Values estimated by a neural network for materials that may not exist.

## Nb2Ge (Imm2)
ML-DFT (r2SCAN) results
predicted electronic band gap: 0.00 eV

## InAlIrS6 (No. 198)
ML-DFT (r2SCAN) results
predicted electronic band gap: 0.00 eV